# Machine-learning estimates (not simulated directly)

ML-r²SCAN run on Sm4Gd2O9 (samarium gadolinium oxide) (#190) finished: εs = 16.0
ML-r2SCAN+U and HSE06 run on Sr2CoSi2O7 (#15) finished: εs = 8.3
ML-r²SCAN run on LaZnB5O10 (#14) finished: εs = 9.8
ML-r²SCAN run on Ba5Si4Ge6O20 (#36) finished: εs = 9.9
ML-r2SCAN and r2SCAN+rVV10 run on Ca3AsP (#62) finished: εs = 16.8
ML-HSE06 run on Na2ScZnSbS5 (P32) finished: εs = 18.0
ML-r2SCAN+U and HSE06 run on ScFeW2O8 (scandium iron tungsten oxide) (#4) finished: εs = 24.5
ML-r2SCAN+U and PBEsol+U run on CeBiS3 (cerium bismuth sulfide) (#62) finished: εs = 37.5